Estimates from a network trained on simulations for possibly hypothetical materials

orthorhombic VCuGaAl intermetallic [Pmmm, orthorhombic] by ML-r²SCAN -> interband ε2 (1.25 eV) 18.1
CaAu11Ge [C2/m] by ML-r²SCAN -> interband ε2 (1.25 eV) 32.7
tetragonal Ti3W3Si4 (titanium tungsten silicide) [P4/mbm, tetragonal] by ML-r²SCAN -> interband ε2 (1.25 eV) 33.1
LaAlNi9Te [P1] by ML-r²SCAN -> interband ε2 (1.25 eV) 39.0
Nb6ZnInCo2N7O [P3m1] by ML-r²SCAN -> interband ε2 (1.25 eV) 24.2
tetragonal SbCr7 [P4/mmm, tetragonal] by ML-r²SCAN -> interband ε2 (1.25 eV) 23.8
Zn2PoPPd2 [F-43m] by ML-r²SCAN -> interband ε2 (1.25 eV) 11.8
orthorhombic CeFe5Ge4 (cerium iron germanide) [Pmmm, orthorhombic] by ML-r²SCAN -> interband ε2 (1.25 eV) 31.4
hexagonal Hf3Pd2Ru3 intermetallic [P-62m, hexagonal] by ML-r²SCAN -> interband ε2 (1.25 eV) 33.8
Fe2Si8PtSe [Cmcm] by ML-r²SCAN -> interband ε2 (1.25 eV) 14.5
CaPtCuSn2 [I-4m2] by ML-r²SCAN -> interband ε2 (1.25 eV) 12.4
orthorhombic CoLi3Te4 (cobalt lithium telluride) [Imm2, orthorhombic] by ML-r²SCAN+rVV10 -> interband ε2 (1.25 eV) 9.5